Surrogate-model predictions

Q: What does ML-HSE06 give for a complex of Mg replacing a Hf atom and Mg at a Zr site in HfZrO4 [Pc] (an ordered alloy) (remark: shallow levels aren't counted)?
A: The thermodynamic charge transition level (-2/-4) from the valence band is 1.75 eV.

Q: What does estimated HSE06 give for Cu at a Si site paired with a P_Si substitution in α-quartz SiO2 (remark: shallow levels aren't counted)?
A: The +1/0 level relative to the VBM is 0.82 eV.

Q: What does ML-estimated HSE06 give for the Re_Ga-Ni_i pair in monoclinic Ga2O3 (remark: shallow levels aren't counted)?
A: The thermodynamic charge transition level (+1/0) from the valence band is 3.45 eV.

Task: estimate the estimated HSE06 result for the nearest-neighbour configuration of Sc on the C sublattice and substitutional Cl on the C site in 3C-SiC (remark: shallow levels aren't counted).
Answer: ε(+2/+1) − E_V 1.82 eV